Estimates, from a fitted model

# ML-estimated volume per atom [Å³]; ML-estimated rigidity [GPa]; ML-estimated formation enthalpy [eV atom⁻¹]
Cd3Ga2F8 14.67 21.3 -2.35
TmSeF [P4/nmm] 19.70 40.9 -3.11
As2MnRh5Cu2 13.78 65 -0.37
NaSb2PO8 12.59 44.5 -1.96
ZrNiP 14.12 95 -1.21
Au7Rh 16.47 32.3 0.05
Au5S 18.35 14.0 0.06
AgEu2Ti4O10F 12.01 71 -3.19